Machine-learning estimates, not calculations

zinc-blende ZnTe, +3 state of vacancy-assisted F on Te sites (with V_Te) | ML-predicted r2SCAN | migration barrier 1.36 eV
hexagonal GaN, In_Ga substitution paired with an extra, interstitial Cl atom | ML-estimated HSE06 | binding energy when E_F lies at mid-gap 0.03 eV
2H-MoS2, N_S-Si_Mo pair | surrogate HSE06 | E_B (neutral) 0.24 eV
cubic InP (F-43m), nearest-neighbor pair of interstitial N and interstitial Cr | ML-HSE06 | binding energy (positive if they attract) (Cr_i(+1) + N_i(0) → Cr_i–N_i(+1)) 1.33 eV
anatase TiO2 (I41/amd), nearest-neighbour pair of an extra Li atom between lattice sites and substitutional Fe on the Ti site | ML-estimated HSE06 (remark: shallow levels aren't counted) | +2/+1 charge-state transition energy above the VBM 0.99 eV
fluorite CaF2, complex of the Al-on-Ca substitution and an extra Mn atom between lattice sites at nearest-neighbour separation | surrogate HSE06 | charge-neutral pair binding energy 2.1 eV
La2O3, Te_O bound to a nearest-neighbour O vacancy with charge -2, hexagonal | ML-r2SCAN | long-range migration barrier 3.14 eV
ZrO2 (P21/c), +3 state of diffusing As interstitials, monoclinic | estimated HSE06 | migration barrier 3.04 eV
4H-SiC (P63mc), Sc_Si-Co_i complex | ML-predicted HSE06 (remark: shallow levels aren't counted) | 0/-1 level relative to the VBM 2.95 eV
diamond-cubic Ge (Fd-3m), single F atom replacing Ge paired with the P_Ge substitutional defect at nearest-neighbour distance | estimated HSE06 | association energy for F_Ge(0) + P_Ge(+1) → F_Ge–P_Ge(+1) 1.03 eV
zinc-blende CdTe, Sr on Cd's site next to interstitial O | ML-predicted HSE06 | energy gain upon Sr_Cd(0) + O_i(0) → Sr_Cd–O_i(0) 0.28 eV
β-Ga2O3, N-on-O substitution next to F at an interstitial site | ML-estimated HSE06 (remark: shallow levels aren't counted) | thermodynamic +2/+1 level above the valence band 1.52 eV
BeO, Cl_O–V_O complex [+1], wurtzite | ML-r2SCAN | kinetic barrier to long-range diffusion 5.11 eV
HfSiO4 (I41/amd), B on Si's site next to Re on Si's site | ML-HSE06 (remark: shallow levels aren't counted) | thermodynamic charge transition level (-1/-2) from the valence band 5.84 eV
In2O3 (Ia-3), migration of interstitial helium, bixbyite, charge +2 | ML-predicted r2SCAN | migration barrier 1 eV
rutile SnO2, Si on the Sn sublattice as a nearest neighbour of a single Cu atom replacing Sn | ML-predicted HSE06 (remark: shallow levels aren't counted) | location of ε(+2/+1) above the valence band edge 0.1 eV
polar orthorhombic HfO2, Br_O–V_O pair in charge state +3 | ML-predicted HSE06 | migration barrier 1.76 eV
GeO2 (P3121), interstitial Se carrying total charge 0, α-quartz | ML-HSE06 | diffusion barrier 1 eV
rhombohedral LaAlO3, single Ti atom replacing Al adjacent to Zn substituting for La | ML-estimated HSE06 | complex binding energy for total charge -2 0.4 eV
ZB GaAs, Cu_i interstitial beside Ca at a Ga site | estimated HSE06 | binding energy (positive if they attract) (between neutral defects) 1.88 eV
GaP (F-43m), interstitial F diffusion, zinc-blende, charge +1 | estimated HSE06 | long-range migration barrier 2.14 eV
C (Fd-3m), interstitial Cr atoms in the 0 charge state, diamond-cubic | estimated r2SCAN | migration energy 2.31 eV
ZnSe (F-43m), vacancy-mediated niobium diffusion, zinc-blende, on Zn's site, paired with a vacancy of Zn, charge -2 | estimated r2SCAN | migration energy 1.61 eV
bixbyite Sc2O3, complex of Cl substituting for O and Te on the O site | ML-HSE06 (remark: shallow levels aren't counted) | ε(0/-1) − E_V 5.15 eV